Machine-learning estimates, not calculations

We ran surrogate HSE06 on the Mg_Ga-H_i complex in α-GaN and found that its binding energy of the 0 complex is 1.12 eV.

When N on the O sublattice as a nearest neighbour of a single O vacancy in o-HfO2 (Pca21) is calculated with ML-HSE06, the fixed-charge binding energy for N_O(-1) + v_O(+2) → N_O–v_O(+1) is 0.77 eV.

We ran ML-HSE06 on Be replacing an Al atom next to a Na_i interstitial in α-Al2O3 (R-3c) and found that its energy released by the reaction Be_Al(+1) + Na_i(+1) → Be_Al–Na_i(+2) is 0.22 eV.

We ran ML-predicted r2SCAN on vacancy-assisted Ru on N sites (with V_N) in WC-type TaN and found that its migration barrier is 4.91 eV.